ML estimates for known or invented materials

Within ML-r²SCAN and HSE06, Cu2Ni2SnGeF16 (space group P-1, triclinic) is found to have an electronic part of the relative permittivity (εel) of 2.27.
Ag2InAlTe4 (space group Pmn21, orthorhombic) was studied in ML-r²SCANh, where its electronic part of the relative permittivity (εel) equals 7.73.
Hg3PS4F3 (space group R3, rhombohedral) was studied in ML-HSE06, where its electronic part of the relative permittivity (εel) equals 4.57.
Within ML-r2SCAN, VPO5 (space group C2/m) is found to have an ion-clamped dielectric constant (r²SCAN) of 4.61.